Learned estimates of DFT results for materials that may not exist (not first-principles results).

At the ML-r2SCAN+rVV10 with HSE06 band edges level, the zinc vacancy in orthorhombic SrZn₄Te₄S (Imm2) (remark: further charges may be stable) shows a (0/1-) level relative to the valence band maximum of 0.36 eV. At the ML-HSE06 level, the gallium vacancy in monoclinic YGa₂CuS₆ (C2/c) (remark: further charges may be stable) shows a (0/1-) level relative to the valence band maximum of 0.71 eV. At the ML-DD-RSH-CAM level, Cr on Sc's site in CsScTeSe (C2/c) (remark: further charges may be stable) shows a (0/1-) level relative to the valence band maximum of 1.03 eV. According to ML-r2SCAN+rVV10 with HSE06 band edges, a molybdenum-on-arsenic substitution in tetragonal MgBeSn₂As₄ (I4̄) (remark: further charges may be stable) has a (0/1-) level relative to the valence band maximum of 0.71 eV.